{"compound": "RbTlCrO3", "space_group": "P-1", "method": "ML-r2SCAN+U", "VB1–VB2 splitting in the spin channel of the VBM [eV]": 0.168}
{"compound": "cubic scandium fluoride (110)/cubic aluminum antimonide (110) interface", "method": "ML-r2SCAN+rVV10", "minimum atom–atom distance between film and substrate [Å]": 1.79}